Machine-learning estimates, not calculations

At the ML-estimated r2SCAN+rVV10 level, Pd(001)/Ni₂Si(100) (remark: this method has passed no lab check, and failed one on pairs that react) shows an ideal work of separation (W_sep) of 3.82 J m⁻².
At the ML-estimated r2SCAN+rVV10 level, NbC(100) (Fm3̄m) on a BaPd(010) (Cmcm) substrate shows a separation work of 1.05 J m⁻².